Output of a DFT surrogate

crystal & space group & method & refractive index at 589 nm (along c) \\
\hline
CrRhF$_4$ & Pmn2$_1$ & ML-r²SCAN+U shifted to the HSE06 gap & 2.13 \\
Cs$_2$PtAs$_2$ & Cmcm & ML-r²SCAN shifted to the HSE06 gap & 4.15 \\
Mg(OH)F (magnesium hydroxyfluoride) & R3m & ML-r²SCAN+U+rVV10 shifted to the HSE06 gap & 1.46 \\
TiSb$_3$S$_2$O$_{14}$ & I$\bar{4}$2m & ML-r²SCAN shifted to the HSE06 gap & 2.04 \\
CaYAlO$_4$ (CALYO) & I4mm & ML-r²SCAN shifted to the HSE06 gap & 1.92 \\
Bi$_3$O$_4$F & Cc & ML-r²SCAN shifted to the HSE06 gap & 2.30 \\
Sr$_2$CaB$_6$O$_{12}$ & R$\bar{3}$c & ML-r²SCAN shifted to the HSE06 gap & 1.56 \\
YGaIrO$_6$ & P$\bar{3}$1c & ML-r²SCAN shifted to the HSE06 gap & 3.22 \\
KCaPBr$_6$ & P312 & ML-r²SCAN+rVV10 shifted to the HSE06 gap & 2.05 \\
Zn2BiTaO6 & R-3 & ML-r²SCAN shifted to the HSE06 gap & 2.30 \\
SrMnF$_5$ & C2/c & ML-r²SCAN+U shifted to the HSE06 gap & 1.44 \\
CoSiTeO$_6$ & P$\bar{3}$1c & ML-r²SCAN+U shifted to the HSE06 gap & 1.88 \\
SbSI (antimony sulfide iodide) & Pnma & ML-r²SCAN+rVV10 shifted to the HSE06 gap & 3.51 \\
Cs2Ag3H5 & I41/amd & ML-r²SCAN+rVV10 shifted to the HSE06 gap & 2.05 \\
CsKU2Nb2O12 & P3 & ML-r²SCAN shifted to the HSE06 gap & 1.97 \\
ordered ZnI$_{1.5}$Br$_{0.5}$ & Pmm2 & ML-r²SCAN+rVV10 shifted to the HSE06 gap & 2.14 \\